Every entry in this file is a machine-learned estimate of what the listed functional would return, not a calculated or measured result. Some random noise has been added.

What does ML-HSE06 give for the binding energy (drop in energy from two distant neutral defects to one neutral pair) of the nearest-neighbour pair of one Cr atom in place of a host Si atom and interstitial Li in SiGe, ordered as zinc blende (the real alloy is random)? 1.3 eV.
Note that the ML-r2SCAN segregation energy (energy change on moving the dopant from inside the semiconductor to its most stable interface site) for one Zn atom in place of a host Si atom sitting between the ScNi2Ga (relaxed from COD 1523490) film and the Si(110) surface (remark: an idealized interface) is -1.38 eV.
[ML-r2SCAN] The segregation energy per dopant atom for the Ni_i defect at the plane of contact between Ta2Si and Si(001) (remark: an idealized interface) is -2.0 eV.
The ML-r2SCAN value of the segregation energy (negative when the best interface site is more stable than a site inside the semiconductor) for Bi on a host lattice site at the boundary between Si(111) and a film of Ca2N (remark: an idealized interface) is -1.90 eV.
Based on ML-HSE06, the binding energy of the added interstitial for the C4V cluster in germanium after capturing a single C interstitial (remark: all defects neutral) is estimated at 3.8 eV.
Property: segregation energy per dopant atom; system: one Hf atom in an interstitial position at the boundary between Si(110) and a film of Hf2Au (relaxed from COD 1510176) (remark: an idealized interface); ML-r2SCAN value: about -2.4 eV.
In the case of interstitial Sc at the interface that Ge(001) forms with amorphous SiO2 (remark: an idealized interface; a learned potential made the glass), the dopant segregation energy from ML-r2SCAN is -4.0 eV.
System: a single Nb interstitial at the interface of Si(110) with an overlayer of Ta (remark: an idealized interface); functional: ML-r2SCAN; dopant segregation energy: about -2.7 eV.
This section concerns an interface holding S impurities at 4.0e14 cm⁻² between Al3Sc(111) and anti-CdI2-type Ta2C(01-11) (remark: not checked against measurements), whose interfacial work of separation in ML-r2SCAN is about 0.8 J/m².
Within the ML-HSE06 approximation, the binding energy of the added interstitial for the Pd interstitial attached to the dopant-decorated vacancy Sb3V in Si (Fd-3m) (remark: all defects neutral) takes the value 2.4 eV.
The interface segregation energy that ML-r2SCAN assigns to an interface between NbH2 and Si(110) containing a single As atom replacing Si (remark: an idealized interface) is about -0.6 eV.
